ML estimates for known or invented materials (not first-principles results):

K₃AsO₄ [Pnma] was studied in ML-r²SCAN shifted to the HSE06 gap, where its birefringence at 589 nm equals 0.0059. Within ML-r²SCAN+U, Mg₂TaWO₆ [P2₁/c] (T/K = 300) is found to have a lattice thermal conductivity (c) of 4.4 W/(m K). Within ML-DFT-r2SCAN, Pt₂NbGe [Fmmm] is found to have a permittivity at 633 nm (ε1) of 6.0. the AlAs₀.₃₁₂₅P₀.₆₈₇₅–Ge heterointerface, strained to GaAs₀.₁₈₇₅P₀.₈₁₂₅ (001) was studied in ML-HSE06 + spin-orbit coupling, where its estimated second layer's gap equals 0.65 eV. Within ML-DFT-r2SCAN, Rb3CeSe3 [R-3] is found to have a net moment of 0.061 μB per atom. Ca₄Mg₃FeSi₈C [P-6m2] was studied in ML-DFT-r2SCAN, where its width of hyperbolic range equals 0.104 eV. Within ML-DFT-r2SCAN, Tl₂BaBr₄ [P2₁/m] is found to have a r2SCAN gap without the coupling of 3.54 eV. A nitrogen substitutional on oxygen in ScVO₄ [I4₁/amd] was studied in ML-DFT-HSE06 (remark: further charges may be stable), where its transition level below conduction band (+1/0) equals 2.52 eV.